Estimates for ideal, clean interfaces

Calculations on P21/c Pd7Se2(001) on P63/mmc CuScO2(11-20) with estimated r2SCAN+rVV10 (remark: this method failed a lab check: work of separation) yield a W_sep of 1.29 J/m2. Calculations on Ti(0001) bonded to diamond-type C(111) with estimated r2SCAN+rVV10 (remark: this method failed its lab check) yield a W_sep of 3.52 J/m2. With estimated r2SCAN+rVV10, we obtain for Al(001) on MoSi2(101) (molybdenum disilicide structure) (remark: this method has passed no lab check, and failed one on pairs that react) a W_sep of 2.69 J/m2. Calculations on Fm-3m Pd(100) on P-31m Ta2N(0001) with estimated r2SCAN+rVV10 yield a W_sep of 5.98 J/m2.